Surrogate-model predictions for materials that may not exist:

ML-r2SCAN+rVV10 gives Li4Gd3Ni2Ge3N9(501) surface in No. 5 a surface formation energy of 1.42 J m-2.

ML-r2SCAN gives NaAg2F4 in No. 141 a bulk modulus K of 51.7 GPa.

ML-r2SCAN+rVV10 predicts that Ir(001) on top of Mo-terminated Mo3Si(001) (A15 type) (remark: this method failed a lab check) has an ideal work of separation of 5.29 J m-2.

ML-r2SCAN gives PtO2 (platinum(IV) oxide) in No. 11 (temperature: 300) a Tr(κL)/3 of the isotopically pure material at room temperature (BTE, r2SCAN functional) of 117 W/m-K.

ML-r2SCAN+rVV10 gives Mg(0001) on top of Si3N4(10−10) (α-silicon nitride structure) (remark: this method failed a lab check) an ideal work of separation of 2.20 J m-2.

an ML model of a dielectric-dependent hybrid + spin-orbit coupling predicts that an YAl0.5Sc0.5O3/KTaO3 heterostructure (substrate: LSAT(001)) (remark: this method failed a lab check) has a CBO (KTaO3 relative to YAl0.5Sc0.5O3) of -3.12 eV.

ML-r2SCAN+U+rVV10 predicts that AcI3 in P63/m (remark: without LO-TO splitting) has a top zone-centre optical mode of 124 cm^-1.

ML-r2SCAN predicts that InB in No. 166 has a direction-averaged coefficient of linear thermal expansion (CLTE) at room temperature of 14.1 ppm/°C.

ML-r2SCAN with HSE06 band edges gives substitutional titanium on the tantalum site (Ti_Ta) in Sr3Ta6Si4O26 in No. 189 (at the allowed chemical potentials that minimize its formation energy) (remark: further charges may be stable) a ΔHf (EF = E_VBM + Eg/2) of 0.52 eV.

ML-r2SCAN predicts that Bi3Se2S in No. 164 (remark: without LO-TO splitting) has a top zone-centre optical mode of 220 cm^-1.

ML-r2SCAN+rVV10 predicts that the ScNiSb(100)/orthorhombic perovskite BaTiO3(100) interface (remark: this method failed a lab check) has an ideal work of separation of 1.58 J m-2.

ML-r2SCAN+rVV10 predicts that a-BHfOxNy (B:Hf = 82:18, O:N = 82:18) (remark: a learned potential made the glass) has a material density of 3.58 g/cm^3.